Estimates, from a fitted model

For each compound: ML-estimated elastic constant C12 [GPa]; ML-estimated formation enthalpy [eV/atom]; ML-estimated thermal conductivity [W/mK]
ClLi3O16Rb4S3 22 -1.85 1.0
Ti0.88V0.12 90 0.01 13
Y1.8Mn2Bi0.2O7 120 -2.80 3.2
AuSr2F7 36 -2.96 1.3
WCl2 12 -0.84 3.4
TmB2Rh2S 130 -0.87 11
Pd3Al 150 -0.67 44
In0.04B0.96 90 -0.03 41
Fe0.02Ni0.98 (Fm-3m) 150 -0.02 140
KF2 (P42/mnm) 22 -1.97 1.9
platinum mononitride 140 0.35 76
Li13Pd3Pb3 28 -0.42 18
AsPS4 4.1 -0.23 2.3
cesium tantalate 52 -2.87 3.2
Al0.96Bi0.04 53 -0.02 80
P7W3 100 -0.41 17
V0.94Nb0.06C0.961 120 -0.57 34
PtC 180 0.29 25
Fe0.06Mg0.94Sb2O4 54 -1.92 3.1
AlLaS3 54 -1.94 1.7
Fe1.35Ni2.65 140 -0.08 130
Al0.32Ti0.48Co6.32W0.88 160 -0.10 13
ZrC0.752Ru0.188 110 -0.95 16
Ti1.5Ni0.5 90 -0.25 9